A fitted model's guesses for known or invented materials (not first-principles results).

an ML model of the study of adsorption in HSE06 (starting from r2SCAN's structures) run on Zr28Au12Si2C21 (001) surface (P-1) finished: adsorption energy E_ads of NH3 calculated with the HSE06 hybrid functional = -0.91 eV
ML-DFT-r2SCAN run on La4Pt7 (001) surface (C222) finished: r2SCAN-calculated oxygen adsorption energy ΔE_O = -1.20 eV
an ML model of the study of adsorption in HSE06+D4 (starting from r2SCAN's structures) run on In2Ge3 (001) surface (C2/m) finished: energy change on hydrogen adsorption using the HSE06 hybrid functional with Grimme's D4 dispersion = 0.11 eV
ML-RPBE run on MgAl3Cu2SiTe5As4 (101) surface (P2_1/c) finished: RPBE ΔE_ads(*S) = -0.46 eV
ML-RPBE run on InMo3Se3 (10-10) surface (P6_3/m) finished: RPBE ΔE_ads(*N) = 1.60 eV
ML-DFT-r2SCAN run on Ca3Pd20Ga6 (111) surface (Fm-3m) finished: r2SCAN-calculated carbon adsorption energy ΔE_C = 2.86 eV
an ML model of the study of adsorption in HSE06+D4 (starting from r2SCAN's structures) run on La8GaAl2 (131) surface (C2/m) finished: CO adsorption energy (HSE06+D4) = -2.74 eV
ML-RPBE run on Fe7RhIr24 (105) surface (I4/mmm) finished: RPBE ΔE_ads(*H) = -0.47 eV
ML-RPBE run on YP5 (001) surface (P2_1/m) finished: RPBE ΔE_ads(*H) = 0.45 eV
ML-RPBE run on Y3Zr2 (10-11) surface (R-3) finished: RPBE ΔE_ads(*O) = -3.45 eV
ML-RPBE run on GdPt2Cd2 (01-11) surface (P-3m1) finished: RPBE ΔE_ads(*H) = -0.16 eV
ML-BEEF-vdW, on RPBE's structures run on ZrMnCuSiAs3 (111) surface (Cmm2) finished: CO adsorption energy (BEEF-vdW) = -0.94 eV